Output of a DFT surrogate.

When monoclinic CaGeS₃ [C2/c] is calculated with ML-r2SCAN meta-GGA, the vibrational free energy (100 K) is 35.1 meV/atom.

We ran ML-r2SCAN meta-GGA on monoclinic W₂ErLiO₈ [P2/c] and found that its vibrational free energy (100 K) is 68.8 meV/atom.

When hexagonal Ga₃ZnLa₃Ge₂ [P6̄2m] is calculated with ML-r2SCAN meta-GGA, the vibrational free energy (100 K) is 15.6 meV/atom.

We ran ML-r2SCAN meta-GGA on triclinic W₂CuLi₂O₈ [P1̄] and found that its vibrational free energy (100 K) is 71.3 meV/atom.

When Li5N8 [P63mc] is calculated with ML-r2SCAN meta-GGA, the vibrational free energy (100 K) is 85.4 meV/atom.

We ran ML-r2SCAN+U on cubic Al₁₅O₂₀Br₆ [Fm3̄m] and found that its vibrational free energy (100 K) is 78.9 meV/atom.

When monoclinic NbRbTe₃ [P2₁/c] is calculated with ML-r2SCAN meta-GGA, the vibrational free energy (100 K) is 8.6 meV/atom.

We ran ML-r2SCAN+U on monoclinic V₄MnNiO₁₂ [C2] and found that its vibrational free energy (100 K) is 72.2 meV/atom.

When Ga2VO4(AsO4) [I-4m2] is calculated with ML-r2SCAN meta-GGA, the vibrational free energy (100 K) is 75.8 meV/atom.

We ran ML-r2SCAN meta-GGA on monoclinic VFe₂S₃ [P2₁/m] and found that its vibrational free energy (100 K) is 41.0 meV/atom.

We ran ML-r2SCAN+rVV10 on monoclinic LaBa₃S₄ [P2/c] and found that its vibrational free energy (100 K) is 21.0 meV/atom.

We ran ML-r2SCAN meta-GGA on monoclinic Ni₄Al₂TmAs [Pm] and found that its vibrational free energy (100 K) is 34.1 meV/atom.